Neural-network predictions for materials that may not exist (not calculations).

When the Ir host with Zn solute at T = 800 K is calculated with ML-r2SCAN meta-GGA, the ΔG_seg (bulk → GB) is -0.3 eV.
We ran ML-r2SCAN+rVV10 on Br3 F3 Gd6 O11 Y4 (space group P1) and found that its heat of formation is -3.6 eV atom⁻¹.
We ran ML-r2SCAN meta-GGA on amorphous yttrium silicon aluminum oxynitride (Si/(Y+Si+Al) = 0.4, Al/(Y+Si+Al) = 0.17, N/(N+O) = 0.37) (remark: a learned potential made the glass) and found that its formation energy per atom is -2.6 eV atom⁻¹.
When amorphous Ga41Si13S46 is calculated with ML-r2SCAN+D3 (remark: a learned potential made the glass), the formation energy per atom is -0.5 eV atom⁻¹.
We ran ML-TASK on Ba2Sn3O8 (space group R-3m) and found that its predicted band-gap energy is 3.8 eV.
When Ag1 Hf2 Re1 (space group P4/mmm) is calculated with ML-r2SCAN meta-GGA (remark: without LO-TO splitting), the highest Γ-point phonon frequency is 214 cm-1.
We ran ML-r2SCAN+rVV10 with HSE06 band edges on a rhombohedral PrAlO3(10-11)/orthorhombic InPO4(001) stack (remark: 4f levels left out) and found that its valence-band offset (PrAlO3 minus InPO4) is -0.2 eV.
We ran ML-r2SCAN meta-GGA on B8 Fe3 Ge4 Ru9 Sc12 (space group P-6m2) and found that its shear modulus of elasticity is 87 GPa.
We ran ML-r2SCAN+D3 on a-Ga0.15Si0.37As0.09S0.39 (remark: a learned potential made the glass) and found that its predicted band gap excluding tail states is 1.8 eV.
When the (100) surface of RuSi2 (space group Cmce) (from the bulk band edges) is calculated with ML-HSE06 hybrid DFT, the ionization potential is 4.5 eV.
We ran ML-HSE06+D3 on In11 P1 Si12 Te36 (space group P321) and found that its predicted band-gap energy is 1.1 eV.
We ran ML-r2SCAN meta-GGA on Al1 As1 O6 Sn1 (space group P312) and found that its static εr is 12.
When Al3 Fe2 Ti3 (space group P-62m) is calculated with ML-r2SCAN meta-GGA, the plasma frequency ωp is 3.2 eV.
We ran ML-r2SCAN meta-GGA on Ag4 Al1 Ga1 Mg2 Pd5 (space group P1) and found that its shear modulus of elasticity is 35 GPa.
When Cu1 F2 (space group Pbcn) is calculated with ML-r2SCAN0 (remark: without LO-TO splitting), the highest Γ-point phonon frequency is 555 cm-1.
When amorphous Sb78S22 is calculated with ML-r2SCAN meta-GGA (remark: a learned potential made the glass), the static dielectric constant ε0 is 40.